| compound | symmetry | method | result |
|---|---|---|---|
| orthorhombic RaTi$_6$O$_{13}$ | #61 | ML-HSE06 hybrid DFT | estimated E$_g$ 4.26 eV |
| rhombohedral Li$_8$RhO$_6$ | #148 | ML-HSE06 hybrid DFT | high-frequency dielectric constant 3.88 |